an ML model of a dielectric-dependent hybrid+SOC predicts that the LaAlxY1−xO3 (x = 0.75)/AgTaO3 interface on a (001) SrTiO3 substrate (remark: this method failed a lab check) has an electron barrier from the first layer into the second of -2.43 eV. an ML model of a dielectric-dependent hybrid+SOC gives the β-(AlxGa1−x)2O3 (x = 0.125)/β-Ga2O3 interface on a (001) β-AlIn0.25Ga0.75O3 substrate (remark: this method failed a lab check) an electron barrier from the first layer into the second of -0.19 eV. an ML model of a dielectric-dependent hybrid+SOC gives La0.5Bi0.5Al0.25Sc0.75O3/PbZr0.25Ge0.75O3 on Ba0.5Ca0.5TiO3(001) (remark: this method failed a lab check) an electron barrier from the first layer into the second of -0.63 eV. an ML model of a dielectric-dependent hybrid+SOC gives the NaTaO3/BaSnO3 interface on a (001) SrTiO3 substrate (remark: this method failed a lab check) an electron barrier from the first layer into the second of -0.85 eV. an ML model of a dielectric-dependent hybrid+SOC gives β-Ga2O3/β-Al1.25Ga0.75O3 on β-Al0.5In0.25Ga1.25O3(001) (remark: this method failed a lab check) an electron barrier from the first layer into the second of 1.08 eV. an ML model of a dielectric-dependent hybrid+SOC predicts that the β-(AlxGa1−x)2O3 (x = 0.75)/β-AlGaO3 interface on a (−201) β-Ga2O3 substrate (remark: this method failed a lab check) has an electron barrier from the first layer into the second of -0.38 eV. an ML model of a dielectric-dependent hybrid+SOC gives the β-Al1.25In0.5Ga0.25O3/β-(AlxGa1−x)2O3 (x = 0.625) interface on a (001) β-In0.25Ga1.75O3 substrate (remark: this method failed a lab check) an electron barrier from the first layer into the second of 0.50 eV. an ML model of a dielectric-dependent hybrid+SOC predicts that the PbZrxHf1−xO3 (x = 0.5)/LaLuO3 interface on a (001) PbSnO3 substrate (remark: this method failed a lab check) has an electron barrier from the first layer into the second of 2.96 eV. an ML model of a dielectric-dependent hybrid+SOC gives the BaxSr1−xTiO3 (x = 0.5)/PbTiO3 interface on a (001) K0.5Ag0.5NbO3 substrate (remark: this method failed a lab check) an electron barrier from the first layer into the second of 0.02 eV. an ML model of a dielectric-dependent hybrid+SOC gives the LaGaxSc1−xO3 (x = 0.25)/CaHfO3 interface on a (001) BaSn0.5Ti0.5O3 substrate (remark: this method failed a lab check) an electron barrier from the first layer into the second of -0.20 eV. an ML model of a dielectric-dependent hybrid+SOC predicts that the Ca0.5Pb0.5Zr0.75Sn0.25O3/SrZrxHf1−xO3 (x = 0.75) interface on a (001) PrScO3 substrate (remark: this method failed a lab check) has an electron barrier from the first layer into the second of 0.14 eV. an ML model of a dielectric-dependent hybrid+SOC predicts that the NaTaO3/LaAlxSc1−xO3 (x = 0.25) interface on a (001) KNbO3 substrate (remark: this method failed a lab check) has an electron barrier from the first layer into the second of 2.32 eV. an ML model of a dielectric-dependent hybrid+SOC predicts that the LaGaO3/LaAlxSc1−xO3 (x = 0.25) interface on a (001) Sr0.5Ca0.5TiO3 substrate (remark: this method failed a lab check) has an electron barrier from the first layer into the second of 0.66 eV. an ML model of a dielectric-dependent hybrid+SOC gives the BaxPb1−xHfO3 (x = 0.5)/PbZrxSn1−xO3 (x = 0.75) interface on a (001) Ba0.5Pb0.5TiO3 substrate (remark: this method failed a lab check) an electron barrier from the first layer into the second of -0.63 eV. an ML model of a dielectric-dependent hybrid+SOC predicts that the β-(InxGa1−x)2O3 (x = 0.25)/β-Al0.25In0.25Ga1.5O3 interface on a (001) β-AlIn0.25Ga0.75O3 substrate (remark: this method failed a lab check) has an electron barrier from the first layer into the second of 0.37 eV. an ML model of a dielectric-dependent hybrid+SOC gives the NaTaO3/LaxY1−xScO3 (x = 0.5) interface on a (001) SrTiO3 substrate (remark: this method failed a lab check) an electron barrier from the first layer into the second of 2.30 eV. an ML model of a dielectric-dependent hybrid+SOC predicts that β-Al1.5In0.25Ga0.25O3/β-Al0.5In0.25Ga1.25O3 on β-In0.25Ga1.75O3(010) (remark: this method failed a lab check) has an electron barrier from the first layer into the second of -0.70 eV. an ML model of a dielectric-dependent hybrid+SOC predicts that β-Al1.5In0.25Ga0.25O3/β-Al1.25In0.5Ga0.25O3 on β-Ga2O3(−201) (remark: this method failed a lab check) has an electron barrier from the first layer into the second of -0.37 eV. an ML model of a dielectric-dependent hybrid+SOC predicts that the BiAlxSc1−xO3 (x = 0.5)/PbGeO3 interface on a (001) Ca0.5Pb0.5HfO3 substrate (remark: this method failed a lab check) has an electron barrier from the first layer into the second of -2.16 eV. an ML model of a dielectric-dependent hybrid+SOC predicts that the β-(AlxGa1−x)2O3 (x = 0.375)/β-AlxIn1−xGaO3 (x = 0.75) interface on a (010) β-Ga2O3 substrate (remark: this method failed a lab check) has an electron barrier from the first layer into the second of -0.26 eV. an ML model of a dielectric-dependent hybrid+SOC predicts that the NaTaxSb1−xO3 (x = 0.75)/PbTiO3 interface on a (001) K0.5Ag0.5TaO3 substrate (remark: this method failed a lab check) has an electron barrier from the first layer into the second of -0.55 eV. an ML model of a dielectric-dependent hybrid+SOC predicts that the PbSnxTi1−xO3 (x = 0.25)/AgTaxNb1−xO3 (x = 0.5) interface on a (001) KTaO3 substrate (remark: this method failed a lab check) has an electron barrier from the first layer into the second of -0.08 eV. an ML model of a dielectric-dependent hybrid+SOC predicts that the CaHfO3/Ca0.5Pb0.5Sn0.5Ti0.5O3 interface on a (001) GdScO3 substrate (remark: this method failed a lab check) has an electron barrier from the first layer into the second of -1.82 eV. an ML model of a dielectric-dependent hybrid+SOC predicts that the SrZrO3/BaxSr1−xZrO3 (x = 0.5) interface on a (001) SrTiO3 substrate (remark: this method failed a lab check) has an electron barrier from the first layer into the second of -0.37 eV.